Machine-learning estimates, not calculations

We ran ML-estimated HSE06 on a vacancy on the O site paired with a Na atom at an interstitial site in α-quartz SiO2 (remark: shallow levels aren't counted) and found that its (+3/+1) level measured from the valence band maximum is 1.65 eV.
When the nearest-neighbour pair of substitutional N on the Al site and the Fe_Al substitutional defect in wurtzite AlN [P63mc] is calculated with ML-HSE06 (remark: shallow levels aren't counted), the -3/-4 charge-state transition energy above the VBM is 5.11 eV.
When the B-on-C substitution immediately neighbouring one Ga atom in place of a host C atom in diamond is calculated with ML-HSE06 (remark: shallow levels aren't counted), the location of ε(-1/-2) above the valence band edge is 3.95 eV.
When Fe on Al's site next to Se on O's site in alpha-Al2O3 is calculated with surrogate HSE06 (remark: shallow levels aren't counted), the thermodynamic +3/+2 level above the valence band is 0.69 eV.
When Se on O's site next to a vacancy of O in polar orthorhombic HfO2 is calculated with ML-predicted HSE06 (remark: shallow levels aren't counted), the ε(+6/+4) above the valence band maximum is 0.51 eV.